Machine-learning estimates, not calculations

| formula | functional | remark | result |
|---|---|---|---|
| Ca(111) in contact with C49-type HfSi2(111) | ML-predicted r2SCAN+rVV10 | this method has passed no lab check, and failed one on pairs that react | work of interfacial separation per unit area 2.29 J/m2 |
| tetragonal MoO2(100) on B27-TiB(101) | ML-predicted r2SCAN+rVV10 | - | interface separation energy 3.97 J/m2 |
| hexagonal Zr(0001) on C15 ScNi2(110) | ML-predicted r2SCAN+rVV10 | - | interface separation energy 4.14 J/m2 |
| cubic Fe(100) on L12 VRh3(110) | ML-predicted r2SCAN+rVV10 | - | interface separation energy 4.45 J/m2 |
| Pnnm FeP2(010) on R-3m B6O(01-12) | ML-predicted r2SCAN+rVV10 | - | interface separation energy 3.67 J/m2 |